Compound	Functional	Remark	Result
AlGaSb (81.25% Al)–Zn₀.₁₂₅Cd₀.₅Mg₀.₃₇₅S₀.₉₃₇₅Se₀.₀₆₂₅ heterointerface, strained to Zn₀.₂₅Cd₀.₇₅Se (001)	ML-HSE06 + SOC	this method failed a lab check	electron barrier from Al₀.₈₁₂₅Ga₀.₁₈₇₅Sb into Zn₀.₁₂₅Cd₀.₅Mg₀.₃₇₅S₀.₉₃₇₅Se₀.₀₆₂₅ -0.7 eV
Al₀.₅₆₂₅Ga₀.₄₃₇₅As₀.₆₂₅P₀.₀₆₂₅Sb₀.₃₁₂₅–Hg₀.₁₂₅Mg₀.₈₇₅S₀.₁₂₅Se₀.₈₇₅ heterointerface, strained to Hg₀.₄₃₇₅Cd₀.₅₆₂₅S (110)	ML-HSE06 + SOC	this method failed a lab check	electron barrier from Al₀.₅₆₂₅Ga₀.₄₃₇₅As₀.₆₂₅P₀.₀₆₂₅Sb₀.₃₁₂₅ into Hg₀.₁₂₅Mg₀.₈₇₅S₀.₁₂₅Se₀.₈₇₅ -0.3 eV
In₀.₉₃₇₅Ga₀.₀₆₂₅As₀.₅₆₂₅Sb₀.₄₃₇₅–In₀.₆₈₇₅Ga₀.₃₁₂₅As₀.₆₂₅Sb₀.₃₇₅ heterointerface, strained to InP₀.₅Sb₀.₅ (001)	ML-HSE06 + SOC	this method failed a lab check	electron barrier from In₀.₉₃₇₅Ga₀.₀₆₂₅As₀.₅₆₂₅Sb₀.₄₃₇₅ into In₀.₆₈₇₅Ga₀.₃₁₂₅As₀.₆₂₅Sb₀.₃₇₅ 0.0 eV
In₀.₃₁₂₅Ga₀.₆₈₇₅As₀.₉₃₇₅Sb₀.₀₆₂₅–In₀.₅₆₂₅Al₀.₄₃₇₅As₀.₉₃₇₅P₀.₀₆₂₅ heterointerface, strained to InP (001)	ML-HSE06 + SOC	this method failed a lab check	electron barrier from In₀.₃₁₂₅Ga₀.₆₈₇₅As₀.₉₃₇₅Sb₀.₀₆₂₅ into In₀.₅₆₂₅Al₀.₄₃₇₅As₀.₉₃₇₅P₀.₀₆₂₅ 0.4 eV
AlAsP (50% P)–In₀.₁₈₇₅Al₀.₈₁₂₅As₀.₄₃₇₅P₀.₅₆₂₅ heterointerface, strained to AlAs₀.₁₈₇₅P₀.₈₁₂₅ (001)	ML-HSE06 + SOC	this method failed a lab check	electron barrier from AlAs₀.₅P₀.₅ into In₀.₁₈₇₅Al₀.₈₁₂₅As₀.₄₃₇₅P₀.₅₆₂₅ 0.0 eV
In₀.₄₃₇₅Ga₀.₅₆₂₅P₀.₄₃₇₅Sb₀.₅₆₂₅–In₀.₂₅Al₀.₅Ga₀.₂₅Sb heterointerface, strained to InP (001)	ML-HSE06 + SOC	this method failed a lab check	electron barrier from In₀.₄₃₇₅Ga₀.₅₆₂₅P₀.₄₃₇₅Sb₀.₅₆₂₅ into In₀.₂₅Al₀.₅Ga₀.₂₅Sb 0.3 eV
AlGaN (56.25% Al)–MgZnO (37.5% Mg) heterointerface, strained to ZnO (10−10)	ML-HSE06 + SOC	this method failed a lab check	electron barrier from Al₀.₅₆₂₅Ga₀.₄₃₇₅N into Mg₀.₃₇₅Zn₀.₆₂₅O -0.4 eV
Zn0.1875Mg0.8125Se0.625Te0.375/AlP on InAs0.9375Sb0.0625(110)	ML-HSE06 + SOC	this method failed a lab check	electron barrier from Zn₀.₁₈₇₅Mg₀.₈₁₂₅Se₀.₆₂₅Te₀.₃₇₅ into AlP -0.7 eV
InAsP (37.5% P)–In₀.₀₆₂₅Al₀.₄₃₇₅Ga₀.₅P₀.₇₅Sb₀.₂₅ heterointerface, strained to Ge (110)	ML-HSE06 + SOC	this method failed a lab check	electron barrier from InAs₀.₆₂₅P₀.₃₇₅ into In₀.₀₆₂₅Al₀.₄₃₇₅Ga₀.₅P₀.₇₅Sb₀.₂₅ 0.6 eV
In0.4375Ga0.5625As/In0.5Al0.125Ga0.375As on InAs(001)	ML-HSE06 + SOC	this method failed a lab check	electron barrier from In₀.₄₃₇₅Ga₀.₅₆₂₅As into In₀.₅Al₀.₁₂₅Ga₀.₃₇₅As 0.1 eV
In0.6875Ga0.3125P/Ge on InAs(001)	ML-HSE06 + SOC	this method failed a lab check	electron barrier from In₀.₆₈₇₅Ga₀.₃₁₂₅P into Ge -0.3 eV
InGaAs (93.75% In)–Al₀.₆₈₇₅Ga₀.₃₁₂₅P₀.₂₅Sb₀.₇₅ heterointerface, strained to In₀.₈₇₅Al₀.₁₂₅As (001)	ML-HSE06 + SOC	this method failed a lab check	electron barrier from In₀.₉₃₇₅Ga₀.₀₆₂₅As into Al₀.₆₈₇₅Ga₀.₃₁₂₅P₀.₂₅Sb₀.₇₅ 1.1 eV
GaAsSb (68.75% Sb)–MgSe heterointerface, strained to InP (001)	ML-HSE06 + SOC	this method failed a lab check	electron barrier from GaAs₀.₃₁₂₅Sb₀.₆₈₇₅ into MgSe 0.4 eV
MgS–In₀.₃₇₅Ga₀.₆₂₅As₀.₅₆₂₅Sb₀.₄₃₇₅ heterointerface, strained to GaAs (001)	ML-HSE06 + SOC	this method failed a lab check	electron barrier from MgS into In₀.₃₇₅Ga₀.₆₂₅As₀.₅₆₂₅Sb₀.₄₃₇₅ -0.7 eV
InAlSb (50% In)–InAlAs (62.5% In) heterointerface, strained to In₀.₁₂₅Al₀.₈₇₅Sb (001)	ML-HSE06 + SOC	this method failed a lab check	electron barrier from In₀.₅Al₀.₅Sb into In₀.₆₂₅Al₀.₃₇₅As -0.9 eV
GaAs–SiGe (40.625% Ge) heterointerface, strained to In₀.₂₅Ga₀.₇₅As (110)	ML-HSE06 + SOC	this method failed a lab check	electron barrier from GaAs into Si₀.₅₉₃₇₅Ge₀.₄₀₆₂₅ -0.1 eV
AlSb/InAs0.75Sb0.25 on InP(001)	ML-HSE06 + SOC	this method failed a lab check	electron barrier from AlSb into InAs₀.₇₅Sb₀.₂₅ -1.0 eV
Al₀.₃₇₅Ga₀.₆₂₅P₀.₅Sb₀.₅–AlGaAs (62.5% Al) heterointerface, strained to AlAs (001)	ML-HSE06 + SOC	this method failed a lab check	electron barrier from Al₀.₃₇₅Ga₀.₆₂₅P₀.₅Sb₀.₅ into Al₀.₆₂₅Ga₀.₃₇₅As 0.1 eV
Zn₀.₅Mg₀.₅S₀.₅Se₀.₅–GaAsP (87.5% P) heterointerface, strained to AlP (001)	ML-HSE06 + SOC	this method failed a lab check	electron barrier from Zn₀.₅Mg₀.₅S₀.₅Se₀.₅ into GaAs₀.₁₂₅P₀.₈₇₅ 0.1 eV
In₀.₄₃₇₅Al₀.₄₃₇₅Ga₀.₁₂₅As–InAsP (93.75% P) heterointerface, strained to GaSb (110)	ML-HSE06 + SOC	this method failed a lab check	electron barrier from In₀.₄₃₇₅Al₀.₄₃₇₅Ga₀.₁₂₅As into InAs₀.₀₆₂₅P₀.₉₃₇₅ -0.1 eV
In₀.₅₆₂₅Al₀.₄₃₇₅As₀.₉₃₇₅P₀.₀₆₂₅–ZnMgSe (12.5% Zn) heterointerface, strained to GaAs (001)	ML-HSE06 + SOC	this method failed a lab check	electron barrier from In₀.₅₆₂₅Al₀.₄₃₇₅As₀.₉₃₇₅P₀.₀₆₂₅ into Zn₀.₁₂₅Mg₀.₈₇₅Se 0.3 eV
InAlAs (18.75% In)–Al₀.₈₇₅Ga₀.₁₂₅As₀.₆₈₇₅Sb₀.₃₁₂₅ heterointerface, strained to GaAs (001)	ML-HSE06 + SOC	this method failed a lab check	electron barrier from In₀.₁₈₇₅Al₀.₈₁₂₅As into Al₀.₈₇₅Ga₀.₁₂₅As₀.₆₈₇₅Sb₀.₃₁₂₅ 0.0 eV
Al₀.₇₅Ga₀.₂₅As₀.₅P₀.₅–InAlP (75% In) heterointerface, strained to Ge (110)	ML-HSE06 + SOC	this method failed a lab check	electron barrier from Al₀.₇₅Ga₀.₂₅As₀.₅P₀.₅ into In₀.₇₅Al₀.₂₅P 0.0 eV
Al0.8125Ga0.1875P/In0.125Al0.5625Ga0.3125As0.625P0.375 on GaAs(001)	ML-HSE06 + SOC	this method failed a lab check	electron barrier from Al₀.₈₁₂₅Ga₀.₁₈₇₅P into In₀.₁₂₅Al₀.₅₆₂₅Ga₀.₃₁₂₅As₀.₆₂₅P₀.₃₇₅ 0.4 eV